Estimated by a model fitted to DFT

formula  method  remark  work of separation [J m-2]
hexagonal Mg(0001)/hexagonal TaGe₂(0001)  estimated r2SCAN+rVV10  -  2
hexagonal AlB₂(0001)/hexagonal Ta₂AlC(0001)  estimated r2SCAN+rVV10  -  6.4
hexagonal Zr₅Al₃C(101̄0)/rhombohedral BaTiO₃(112̄0)  estimated r2SCAN+rVV10  this method failed a lab check: work of separation  1.9
hexagonal BaAgP(0001)/orthorhombic Li₂PdO₂(001)  estimated r2SCAN+rVV10  -  0.7
HfSi₂(111) with a Pd(111) overlayer  estimated r2SCAN+rVV10  this method has passed no lab check, and failed one on pairs that react  4.3
P-3m1 Ti2O(0001) on F-43m BeSe(110)  estimated r2SCAN+rVV10  this method failed a lab check: work of separation  2.2
P-4m2 Si3Ge(110) [diamond structure (100)] on Fm-3m Mg2Ge(111)  estimated r2SCAN+rVV10  -  1.5
cubic RuAl(111)/cubic ThN(100)  estimated r2SCAN+rVV10  -  3.8
MgWO₄(1̄11) with an Al(001) overlayer  estimated r2SCAN+rVV10  this method failed a lab check: a work of adhesion's change between two substrates  1.3
tetragonal MoSi₂(001)/cubic HoTe(100)  estimated r2SCAN+rVV10  -  1.7
tetragonal Zr₉S₂(001)/cubic Ta(110)  estimated r2SCAN+rVV10  -  4
hexagonal Tm(101̄0)/cubic MgAl₂O₄(100)  estimated r2SCAN+rVV10  this method failed a lab check: work of separation  3.1